According to ML-HSE06, Ba2F20Hf3Po (C2/c, No. 15) has an electronic part of the relative permittivity (εel) of 2.4. According to ML-r²SCAN, Ca3Mg9In9Ga3N20 (P-1) has a static relative permittivity of 18. At the ML-r²SCAN level, Co2CuTa2 (P4/mbm, No. 127) shows a shear elastic modulus of 90 GPa. At the ML-HSE06 with spin–orbit coupling level, GaSb/Hg0.125Cd0.8125Mg0.0625Se (substrate: GaSb(001)) (remark: this method failed a lab check) shows a barrier height for holes going from the first layer to the second layer of 1.3 eV. According to ML-r²SCAN+rVV10, the RhTe2/1L-HfS2 contact has a work of separation without relaxation of 0.3 J m⁻². According to ML-r²SCAN, IrMg8Na16O32Si7 (C2/c, No. 15) has a directionally averaged lattice thermal conductivity κl at 300 K for a monoisotopic composition (Peierls–Boltzmann equation, r2SCAN) of 3.1 W m⁻¹ K⁻¹. According to ML-r²SCAN, Ir5OsSb2 (I4/mcm) has a predicted VBM–CBM gap of 0.0 eV. According to ML-r²SCAN and r²SCAN+rVV10, Cl6FrTa (C2/c, No. 15) has an electronic part of the relative permittivity (εel) of 3.3.